Estimated by a model fitted to DFT

HoTl (111)/TaSi₂ (0001) interface; ML-estimated r2SCAN+rVV10; work of separation 2.7 J/m²
RhTe (101̄0)/Fe (100) interface; ML-estimated r2SCAN+rVV10; work of separation 2 J/m²
Ti₆Ge₅ (010)/Dy (101̄0) interface; ML-estimated r2SCAN+rVV10; work of separation 2.6 J/m²
NdCd (110)/GaAs (110) interface; ML-estimated r2SCAN+rVV10 (remark: this method failed a lab check: work of separation); work of separation 1.9 J/m²